Values estimated by a neural network (not calculations):

When the Hf-Ir-In compound Hf6IrIn2 (P-62m) is calculated with ML-r2SCAN, the ħω_p (max) is 5.42 eV.